Output of a DFT surrogate for materials that may not exist

According to ML-r2SCAN+rVV10, orthorhombic Cu$_{2}$SnTe$_{3}$ (010)/cubic Cu (110), lattice match 4 has a Φ(film) − Φ(substrate) of 0.00 eV.